All results below come from a machine-learned surrogate that estimates what the named method would give; none is a calculation or measurement. Some random noise has been added.

Question: For the nearest-neighbour configuration of interstitial Au and an extra Co atom between lattice sites in HfZrO4, what is the complex binding energy (sum of the two neutral formation energies minus that of the neutral pair) in ML-HSE06? Answer: about 2.89 eV.
The pair binding energy (neutral charge states, negative if unbound) obtained with ML-HSE06 for the Ga-on-W substitution adjacent to the Na-on-W substitution in monolayer WSe2 is 0.6 eV.
With exchange and correlation described by ML-HSE06, the pairwise binding energy for the nearest-neighbour pair of the Hf interstitial and a vacant O site in CeO2 (remark: all defects neutral) is 1.1 eV.
Method: ML-HSE06; property: pair binding energy; structure: interstitial Pt in the first coordination shell of Ni occupying one Sc site in Sc2O3 (Ia-3) (remark: all defects neutral); value: 2.48 eV.
Going by ML-HSE06, the defect binding energy (pair and separate parts all uncharged, positive means bound) for substitutional B on the Sr site and Mo occupying one Sr site side by side in tetragonal SrTiO3 should be 0.4 eV.
When one Mn atom in an interstitial position in the first coordination shell of Be on the Ga sublattice in zinc-blende GaSb (remark: all defects neutral) is treated with ML-HSE06, the pair binding energy is 1.3 eV.
For a system consisting of vanadium on the W sublattice as a nearest neighbour of the O-on-Se substitution in bulk 2H-WSe2, the ML-HSE06 neutral complex binding energy is about 0.34 eV.
In the case of Pt occupying one Al site and Zn on the Al sublattice on neighbouring sites in LaAlO3, the defect-pair binding energy (all species neutral, positive for attraction) from ML-HSE06 is 0.95 eV.
